Machine-learning estimates, not calculations

Cmcm SrSn(010) on Im-3m W(110)
functional: ML-predicted r²SCAN+rVV10
ideal work of separation: 1.83 J/m^2

Ba2Bi2O5(100) [P21/c] deposited on InS(100) [Pnnm]
functional: ML-predicted r²SCAN+rVV10
ideal work of separation: 0.42 J/m^2